# Values estimated by a neural network for possibly hypothetical materials (not calculations)

compound, space group, functional, heat of formation [eV atom⁻¹]
Ba5Li3Ca12Al9Ag2, P-3m1, ML-r²SCAN, -0.20
Ti2Au3, Cmcm, ML-GGA-PBEsol, -0.45
Fe3Sb4Ru2O12, Cm, ML-r²SCAN, -1.30
Nd2Co2Ga, Immm, ML-r²SCAN, -0.22
Ag3NbSe2S2, Pmn2_1, ML-r2SCAN+rVV10, -0.44
LaSn2Bi21Pt8, I4, ML-r2SCAN+rVV10, -0.26
C8H9NO3, P21, ML-r2SCAN+rVV10, -0.31
TaFeC, Cmcm, ML-r²SCAN, -0.32